Estimated by a model fitted to DFT

| compound | theory | remark | result |
|---|---|---|---|
| Fm-3m YH2(111) on R-3m Bi4Se3(0001) | ML-estimated r2SCAN+rVV10 | - | work of separation per unit area 1.43 J/m² |
| film of Al$_{3}$Sc(111) on Y-terminated YB$_{2}$(0001) | ML-estimated r2SCAN+rVV10 | this method has passed no lab check, and failed one on pairs that react | interface separation energy 2.3 J/m² |
| film of orthorhombic RuB$_{2}$(110) on tetragonal CaZnF$_{4}$(101) | ML-estimated r2SCAN+rVV10 | this method failed a lab check: work of separation | work of separation per unit area 1.42 J/m² |
| film of orthorhombic RuB$_{2}$(100) on orthorhombic CaCl$_{2}$(110) | ML-estimated r2SCAN+rVV10 | this method failed a lab check: work of separation | work of separation per unit area 0.58 J/m² |
| film of monoclinic TaSb$_{2}$(10$\bar{1}$) on tetragonal Pt$_{2}$Si(101) | ML-estimated r2SCAN+rVV10 | - | work of separation per unit area 1.5 J/m² |
| film of cubic Cs$_{2}$ZrCl$_{6}$(100) on tetragonal TlAlF$_{4}$(001) | ML-estimated r2SCAN+rVV10 | - | work of separation per unit area 0.18 J/m² |
| film of rhombohedral ZnCO$_{3}$(10$\bar{1}$4) on orthorhombic PbCl$_{2}$(001) | ML-estimated r2SCAN+rVV10 | - | work of separation per unit area 0.46 J/m² |
| P3121 IrGe4(0001) on Cmcm DyCl3(001) | ML-estimated r2SCAN+rVV10 | this method failed a lab check: work of separation | work of separation per unit area 0.43 J/m² |
| Cmc21 Ca3Ti2O7(100) on Pm-3m ScF3(110) | ML-estimated r2SCAN+rVV10 | - | work of separation per unit area 0.89 J/m² |
| Fm-3m ZrB12(110) on F-43m CdTe(110) | ML-estimated r2SCAN+rVV10 | this method failed a lab check: work of separation | work of separation per unit area 1.14 J/m² |
| film of cubic ZnAl$_{2}$S$_{4}$(100) on tetragonal AgYTe$_{2}$(001) | ML-estimated r2SCAN+rVV10 | - | work of separation per unit area 1.02 J/m² |
| P63/mmc Lu(0001) on Pm-3m RuAl(111) | ML-estimated r2SCAN+rVV10 | - | work of separation per unit area 4.91 J/m² |
| film of hexagonal TaB$_{2}$(10$\bar{1}$1) on hexagonal Ti$_{2}$AlC(0001) | ML-estimated r2SCAN+rVV10 | - | work of separation per unit area 4.64 J/m² |
| film of rhombohedral Ni$_{3}$S$_{2}$(10$\bar{1}$1) on cubic TiIr$_{3}$(100) | ML-estimated r2SCAN+rVV10 | - | work of separation per unit area 3.57 J/m² |
| Pmmn RuB2(100) on R3m Sb2TeSe2(0001) | ML-estimated r2SCAN+rVV10 | this method failed a lab check: work of separation | work of separation per unit area 0.79 J/m² |
| P63/mmc Pt2B(10-10) on Fm-3m Al(110) | ML-estimated r2SCAN+rVV10 | - | work of separation per unit area 3.36 J/m² |
| film of orthorhombic SrNbO$_{3}$(010) on cubic SrPd$_{2}$(100) | ML-estimated r2SCAN+rVV10 | - | work of separation per unit area 2.05 J/m² |
| I41/amd YSi2(001) on P63mc InN(10-10) | ML-estimated r2SCAN+rVV10 | this method failed a lab check: work of separation | work of separation per unit area 1.94 J/m² |
| Pm-3m YAg(110) on P63/mmc InSe(0001) | ML-estimated r2SCAN+rVV10 | this method failed a lab check: work of separation | work of separation per unit area 1.33 J/m² |
| film of hexagonal YSi$_{2}$(10$\bar{1}$1) on cubic TiIr$_{3}$(100) | ML-estimated r2SCAN+rVV10 | - | work of separation per unit area 4.6 J/m² |
| film of cubic Co$_{2}$MnAl(111) on hexagonal Sc$_{5}$Si$_{3}$(0001) | ML-estimated r2SCAN+rVV10 | - | work of separation per unit area 3.71 J/m² |
| Pm-3m TiRu(100) on Pm-3m YPd3(110) | ML-estimated r2SCAN+rVV10 | - | work of separation per unit area 4.23 J/m² |
| film of cubic Na(110) on cubic NaCl(110) | ML-estimated r2SCAN+rVV10 | this method failed a lab check: work of separation | work of separation per unit area 0.25 J/m² |
| Ir(111) on MgTiO3(10−14) (ilmenite structure) | ML-estimated r2SCAN+rVV10 | this method failed a lab check: a work of adhesion's change between two substrates | interface separation energy 1.24 J/m² |
| film of cubic TaIr$_{3}$(100) on cubic NiO(100) | ML-estimated r2SCAN+rVV10 | this method failed a lab check: work of separation | work of separation per unit area 1.73 J/m² |
| film of tetragonal SrS$_{2}$(112) on tetragonal AgAlS$_{2}$(101) | ML-estimated r2SCAN+rVV10 | - | work of separation per unit area 1.08 J/m² |
| film of tetragonal Ba$_{2}$ZrO$_{4}$(001) on cubic GeTe(100) | ML-estimated r2SCAN+rVV10 | - | work of separation per unit area 0.87 J/m² |
| film of cubic Cu(100) on cubic PbS(100) | ML-estimated r2SCAN+rVV10 | this method failed a lab check: work of separation | work of separation per unit area 1.42 J/m² |
| Pnma CoB(001) on Fm-3m HfB12(111) | ML-estimated r2SCAN+rVV10 | - | work of separation per unit area 5.43 J/m² |
| P-6m2 ZrTe(11-20) on Cmcm ZrGe2(010) | ML-estimated r2SCAN+rVV10 | - | work of separation per unit area 2.31 J/m² |
| film of cubic Cu(110) on hexagonal Ti(0001) | ML-estimated r2SCAN+rVV10 | - | work of separation per unit area 4.1 J/m² |
| film of tetragonal Hf$_{3}$Si$_{2}$(100) on tetragonal Ti$_{5}$Si$_{4}$(101) | ML-estimated r2SCAN+rVV10 | - | work of separation per unit area 3.79 J/m² |